According to ML-r²SCAN, MgPd2In4 (P4/mmm, #123) has a formation enthalpy of -0.43 eV per atom.
At the ML-r²SCAN level, Pr4EuN5 (R-3m, #166) shows a formation enthalpy of -1.47 eV per atom.
At the ML-r²SCAN level, MnFe3Ni6Pd14 (P6/mmm, #191) shows a formation enthalpy of -0.10 eV per atom.
At the ML-optB86b-vdW level, LiCoCl3 (P21/m, #11) shows a formation enthalpy of -1.30 eV per atom.
According to ML-r²SCAN, LaPd9In2 (P4/mmm, #123) has a formation enthalpy of -0.57 eV per atom.
At the ML-r²SCAN level, Li3BaHoO4 (Pc, #7) shows a formation enthalpy of -2.70 eV per atom.
According to ML-r²SCAN, La3Al3Sn7Pt8 (R-3m) has a formation enthalpy of -0.91 eV per atom.
According to ML-r2SCAN+rVV10, Cu2MgSiTe4 (C2, #5) has a formation enthalpy of -0.30 eV per atom.